Estimates for ideal, clean interfaces

According to ML-predicted r2SCAN+rVV10, rutile IrO2(101)/orthorhombic BaCO3(100) (remark: this method failed a lab check: work of separation) has a separation work of 1.23 J/m².
At the ML-predicted r2SCAN+rVV10 level, C2/m As2Te3(001) on Pnma YFeO3(100) shows a separation work of 0.61 J/m².
According to ML-predicted r2SCAN+rVV10, hexagonal NbAu2(11-20)/orthorhombic LaGaO3(100) (remark: this method failed a lab check: work of separation) has a separation work of 1.5 J/m².
At the ML-predicted r2SCAN+rVV10 level, D0a TaNi3(010)/cubic NiAl(110) shows a separation work of 4.09 J/m².
According to ML-predicted r2SCAN+rVV10, fluorite-type PtIn2(110)/tetragonal BaSrTi2O6(100) [perovskite (110)] (remark: this method failed a lab check: work of separation) has a separation work of 0.89 J/m².
At the ML-predicted r2SCAN+rVV10 level, orthorhombic SrRuO3(100)/cubic LaRh2(110) shows a separation work of 3.52 J/m².
At the ML-predicted r2SCAN+rVV10 level, TiSi2(010) (C49 type) covered by Ir(111) (remark: this method has passed no lab check, and failed one on pairs that react) shows an ideal work of separation (W_sep) of 4.64 J/m².
According to ML-predicted r2SCAN+rVV10, tetragonal MnGa(001)/orthorhombic MgTi2O5(001) (remark: this method failed a lab check: work of separation) has a separation work of 1.73 J/m².
According to ML-predicted r2SCAN+rVV10, monoclinic Ag2SiS3(10-1)/antifluorite Li2O(111) has a separation work of 0.33 J/m².
At the ML-predicted r2SCAN+rVV10 level, cubic FeRh(100)/rutile IrO2(110) shows a separation work of 4.52 J/m².
At the ML-predicted r2SCAN+rVV10 level, fcc Cu(100)/orthorhombic SrNbO3(101) shows a separation work of 1.73 J/m².
At the ML-predicted r2SCAN+rVV10 level, hexagonal BaAg5(0001)/cubic CuI(110) (remark: this method failed a lab check: work of separation) shows a separation work of 0.95 J/m².
According to ML-predicted r2SCAN+rVV10, hexagonal La(0001)/rhombohedral RbLaSe2(0001) (remark: this method failed a lab check: work of separation) has a separation work of 0.21 J/m².
At the ML-predicted r2SCAN+rVV10 level, P-6m2 WC(10-11) on R-3m SmSI(0001) (remark: this method failed a lab check: work of separation) shows a separation work of 0.75 J/m².
At the ML-predicted r2SCAN+rVV10 level, Ta(110) on TaSi2(11−21) (C40 structure) (remark: this method has passed no lab check, and failed one on pairs that react) shows an ideal work of separation (W_sep) of 4.47 J/m².
At the ML-predicted r2SCAN+rVV10 level, AlB2-type YSi2(10-10)/cubic Ir(110) shows a separation work of 5.02 J/m².
According to ML-predicted r2SCAN+rVV10, cubic V3Sn(100)/hexagonal YCu5(10-10) has a separation work of 2.99 J/m².
At the ML-predicted r2SCAN+rVV10 level, P4/nmm InBi(102) on P3221 SiO2(10-10) (remark: this method failed a lab check: work of separation) shows a separation work of 1.6 J/m².
According to ML-predicted r2SCAN+rVV10, I41/amd MoB(001) on Im-3m W(111) has a separation work of 4.78 J/m².
At the ML-predicted r2SCAN+rVV10 level, trigonal CaO2H2(0001)/hexagonal LiO(10-12) shows a separation work of 0.85 J/m².
At the ML-predicted r2SCAN+rVV10 level, tetragonal MnIr(112)/tetragonal MgF2(110) (remark: this method failed a lab check: work of separation) shows a separation work of 0.73 J/m².
According to ML-predicted r2SCAN+rVV10, antifluorite Mg2Si(110)/cubic RbCl(100) has a separation work of 0.28 J/m².
At the ML-predicted r2SCAN+rVV10 level, bcc Ta(110)/monoclinic Ga2O3(100) (remark: this method failed a lab check: work of separation) shows a separation work of 2.08 J/m².
At the ML-predicted r2SCAN+rVV10 level, hexagonal Hf5Si3(10-11)/hexagonal Be(0001) shows a separation work of 2.93 J/m².